## BaSr8 (C2/m)
ML-DFT-r2SCAN results
remark: probably metallic, and in good metals electrons carry most of the heat
amorphous limit of the lattice thermal conductivity: 0.219 W/(m K)